These calculated values have been blurred a little, so none is exact

approximate HSE06 predicts that the Sr_Hf-V_O pair in monoclinic HfO2 (P21/c) (remark: the host may rearrange around Sr_Hf–v_O(+2); a lower state of Sr_Hf–v_O(+2) may be missing) has a transition level above valence band (+2/0) of 0.54 eV. approximate HSE06 predicts that the Ga monovacancy immediately neighbouring Al substituting for Ga in wurtzite GaN has a -1/-2 level relative to the VBM of 1.75 eV. approximate HSE06 predicts that one Ni atom in an interstitial position directly beside Sn substituting for Si in diamond cubic Si (Fd-3m) (remark: Sn_Si–Ni_i(0) is lower with its parts further apart) has a transition level for +1/0 relative to the VBM of 0.38 eV. approximate HSE06 predicts that B on Si's site next to a vacancy of O in α-quartz SiO2 has a location of ε(+1/0) above the valence band edge of 4.74 eV. approximate HSE06 predicts that substitutional silicon on the gallium sublattice beside substitutional iron on the gallium sublattice in β-Ga2O3 has a transition level above valence band (+1/0) of 3.24 eV. approximate HSE06 predicts that a V_W vacancy in bulk 2H-WSe2 has a (-1/-2) level measured from the valence band maximum of 1.83 eV. approximate HSE06 predicts that a Zr_In substitution beside a C atom occupying an O site in bixbyite In2O3 (Ia-3) (remark: the host may rearrange around C_O–Zr_In(+5); C_O–Zr_In(+5) may not be converged; C_O–Zr_In(+2) has rearranged away from the named sites) has a +5/+2 thermodynamic level (from VBM) of 2.07 eV. approximate HSE06 predicts that F on O's site next to Ge on Al's site in corundum (Al2O3) (remark: some electrons of F_O–Ge_Al(-3) may be the host's own) has a ε(0/-3) above the valence band maximum of 7.57 eV.